Estimates, from a fitted model

Columns: ML-estimated band gap [electron volts]; ML-estimated Debye temperature Θ_D [kelvins]; ML-estimated thermal conductivity λ [W m⁻¹ K⁻¹]
Sr3Ga2N4 = 2.41 389 3.0
EuZn1.97Mn0.03As2 = 1.10 269 3.1
NaPdS3 = 1.44 223 2.7
W0.99In0.01O3 = 2.79 383 7.3
Cu6GeO4(SeO4) = 1.68 321 1.7
SrAl4Bi2O10 [P-1, #2] = 3.67 399 2.2
Ca0.2Ba0.8HfN2 = 2.14 330 3.1
BaBe2P2 = 1.17 431 4.0